Machine-learning estimates for materials that may not exist (not calculations).

ML-r2SCAN+rVV10 gives Ni3S2 (10-11) on a Ta3AlC2 (0001) substrate a minimum interfacial distance of 2.4 Å.
ML-r2SCAN predicts that TaAgAu (space group P4/nmm) has a magnetic moment of 0.00 μB/atom.